Q: What does ML-HSE06 + spin-orbit coupling give for Si0.09375Ge0.90625/Si0.15625Ge0.84375 on Ge(001) (remark: this method failed a lab check)?
A: The hole barrier from the first layer into the second is 0.04 eV.

Task: estimate the ML-HSE06 + spin-orbit coupling result for In0.25Ga0.75P/Sn on GaAs(001) (remark: this method failed a lab check).
Answer: hole barrier from the first layer into the second -0.95 eV

Task: estimate the ML-HSE06 + spin-orbit coupling result for the In₀.₃₇₅Al₀.₃₇₅Ga₀.₂₅N/gallium nitride heterojunction, (0001) orientation, at the in-plane lattice constant of GaN (remark: this method failed a lab check).
Answer: hole barrier from the first layer into the second 0.20 eV

Task: estimate the ML-HSE06 + spin-orbit coupling result for the Ga₀.₂₅Al₀.₇₅Sb/GaSb₀.₇₅As₀.₂₅ heterojunction, (001) orientation, at the in-plane lattice constant of GaSb (remark: this method failed a lab check).
Answer: hole barrier from the first layer into the second -0.30 eV